1. BiLiSe4 (R-3m), temperature: 300: ML-r2SCAN+rVV10 mean κ_lat at 300 K with no phonon–isotope scattering (r2SCAN phonon BTE) 1.57 W/m·K
2. Tl2S3 (Cc): ML-r2SCAN+rVV10 mean κ_lat at 300 K with no phonon–isotope scattering (r2SCAN phonon BTE) 0.39 W/m·K
3. Ca2O6Sr (P-31m), calculated at 300 K: ML-r2SCAN isotopically pure κph 5.4 W/m·K
4. Ag2CaS4W (Pca21), calculated at 300 K: ML-r2SCAN isotopically pure κph 0.48 W/m·K
5. Cl6IrSr (C2/c), calculated at 300 K: ML-r2SCAN+rVV10 isotopically pure κph 0.83 W/m·K
6. Sr11W4O24 (I41/a), at 300 K: ML-r2SCAN isotopically pure κph 1.39 W/m·K
7. Co2GaAlGeS4 (P-3m1): ML-r2SCAN+rVV10 mean κ_lat at 300 K with no phonon–isotope scattering (r2SCAN phonon BTE) 13.5 W/m·K
8. AuRbSe2Sr (Cmme), calculated at 300 K: ML-r2SCAN+rVV10 isotopically pure κph 0.83 W/m·K
9. AgO8S2Sc (C2/m), calculated at 300 K: ML-r2SCAN isotopically pure κph 1.04 W/m·K
10. AuO4Sb (Cc), calculated at 300 K: ML-r2SCAN isotopically pure κph 19.0 W/m·K
11. CdCoO4Sn (Imma), calculated at 300 K: ML-r2SCAN+U isotopically pure κph 11.9 W/m·K
12. C2LiO6Y (I-42d): ML-r2SCAN mean κ_lat at 300 K with no phonon–isotope scattering (r2SCAN phonon BTE) 3.5 W/m·K
13. Ca5MgSe6 (C2/m), calculated at 300 K: ML-r2SCAN isotopically pure κph 6.9 W/m·K
14. Ag2HgSiTe3Se (P21/c), at 300 K: ML-r2SCAN+rVV10 isotopically pure κph 0.290 W/m·K
15. MnS3Sn (P21/c), calculated at 300 K: ML-r2SCAN+rVV10 isotopically pure κph 0.85 W/m·K
16. CdGa2O4 (I-4): ML-r2SCAN mean κ_lat at 300 K with no phonon–isotope scattering (r2SCAN phonon BTE) 7.4 W/m·K